Estimates for ideal, clean interfaces

Task: estimate the ML-r²SCAN+rVV10 result for Fm-3m NiSi2(110) on Fm-3m Au(100).
Answer: W_sep 2.4 J m-2

Task: estimate the ML-r²SCAN+rVV10 result for I41/amd Mo2N(100) on Pnnm OsSb2(010) (remark: this method failed a lab check: work of separation).
Answer: W_sep 2.1 J m-2

Task: estimate the ML-r²SCAN+rVV10 result for Pm-3m Cu3Au(100) on Fm-3m K2Se(110) (remark: this method failed a lab check: work of separation).
Answer: W_sep 0.9 J m-2

Task: estimate the ML-r²SCAN+rVV10 result for Fm-3m Al(111) on Cmcm YGe3(001).
Answer: W_sep 1.6 J m-2

Task: estimate the ML-r²SCAN+rVV10 result for P4/mmm SrNb4O6(001) on P6/mmm TaB2(10-11).
Answer: W_sep 1.2 J m-2

Task: estimate the ML-r²SCAN+rVV10 result for P21/c BaO2H2(001) on R-3m CdCl2(0001).
Answer: W_sep 0.3 J m-2

Q: What does ML-r²SCAN+rVV10 give for Pnma Pt3Ge2(100) on I4/mmm NbGa3(101)?
A: The W_sep is 3.1 J m-2.

Task: estimate the ML-r²SCAN+rVV10 result for I4/mmm WSi2(110) on Pm-3m MgPd(111).
Answer: W_sep 3.4 J m-2